Learned estimates of DFT results for possibly hypothetical materials (not simulated directly):

- Rb₃Ti₃P₇S₂₅(101̄0) surface [P6₃, hexagonal]: ML-r2SCAN+rVV10 ionisation energy 5.64 eV
- NaZnP [P4/nmm, tetragonal], antisite Zn on the P sublattice: ML-r2SCAN with HSE06 band edges (remark: further charges may be stable) (+/0) donor level above the valence band 0.61 eV
- Co2O3 [I-4m2], V on Co's site: ML-r2SCAN (remark: further charges may be stable) (0/-) acceptor level above the valence band 2.49 eV
- C7H8OS2 [Pbcn], at 300 K: ML-r2SCAN isotopically pure lattice thermal conductivity 1.66 W m-1 K-1
- amorphous Si43Al33Hf15Ta9 oxide: ML-r2SCAN+rVV10 (remark: a learned potential made the glass) E_form -3.13 eV atom⁻¹
- NaPr₂(CN₂)₂F₃ [C2/c, monoclinic], absolute temperature 300 K: ML-r2SCAN isotopically pure lattice thermal conductivity 2.63 W m-1 K-1
- Co3CuS6O16 [P-3m1]: ML-r2SCAN+U and PBEsol+U high-frequency dielectric constant ε∞ 3.62
- LaCoCuP2 [I-4m2]: ML-PBEsol estimated bandgap 0.00 eV
- hafnium nitride (100)/ML WSSe (S side down): ML-r2SCAN+rVV10 ideal work of separation (unrelaxed) 1.42 J/m^2
- SrPdCuGa [R3m, rhombohedral]: ML-r2SCAN estimated bandgap 0.00 eV
- amorphous Al₅₈Zr₄₂ alloy (mass density 2.255 g cm⁻³): ML-r2SCAN+rVV10 (remark: a learned potential made the glass) tensile modulus 116 GPa
- Sb₂SiSe₇ [P1, triclinic]: ML-HSE06 estimated bandgap 1.72 eV
- Nb₆C₅/gallium antimonide (110) stack: ML-r2SCAN with HSE06 band edges (remark: this method failed a lab check) Schottky barrier Φn 0.28 eV
- osmium(0001) on top of Ca-terminated calcium zirconate (010): ML-r2SCAN+rVV10 with HSE06 band edges Schottky barrier Φn 2.13 eV
- Ca₂LaSc₃O₈ [P4̄m2, tetragonal]: ML-HSE06 (remark: without LO-TO splitting) highest Γ-point phonon frequency 666 1/cm
- Al2BiAs [I-42d], (101) surface: ML-r2SCAN ionisation energy 4.83 eV
- ordered Zn₀.₁₂₅Cd₀.₈₇₅Te₂ [P1̄, triclinic]: ML-r2SCAN+rVV10 average lattice thermal conductivity κL at room temperature without isotope scattering (Boltzmann transport equation, r2SCAN) 0.68 W m-1 K-1
- thorium sesquicarbide (Th₂C₃) [I4̄3d, cubic]: ML-r2SCAN r2SCAN plasma frequency 1.80 eV
- Fm-3m BaF2(110) on Pnma GeS(001): ML-r2SCAN+rVV10 with HSE06 band edges valence band lineup (BaF₂ measured from GeS) -3.87 eV
- Sr₂Fe₂OSe₂F₂ [I4/mmm, tetragonal], absolute temperature 300 K: ML-r2SCAN isotopically pure lattice thermal conductivity 3.19 W m-1 K-1
- amorphous Al2Hf2O7 on monolayer WSe2: ML-r2SCAN with hybrid band edges (remark: a learned potential made the glass; this method failed a lab check) conduction band lineup (Al₂Hf₂O₇ measured from WSe₂) 1.57 eV
- ZnVZr2O6 [C2/c]: ML-HSE06 estimated bandgap 2.29 eV
- crystalline ZrNi gate electrode on a-HfO₂, with 7 interfacial O atoms per nm²: ML-r2SCAN (remark: a learned potential made the glass) work of separation W_sep without relaxation 3.77 J/m^2
- Al₀.₆₈₇₅Ga₀.₃₁₂₅As₀.₃₇₅Sb₀.₆₂₅/In₀.₇₅Al₀.₂₅As₀.₇₅P₀.₂₅ heterostructure, (001) orientation, at the in-plane lattice constant of InP: ML-HSE06 with spin–orbit coupling (remark: this method failed a lab check) valence band lineup (Al₀.₆₈₇₅Ga₀.₃₁₂₅As₀.₃₇₅Sb₀.₆₂₅ measured from In₀.₇₅Al₀.₂₅As₀.₇₅P₀.₂₅) 0.46 eV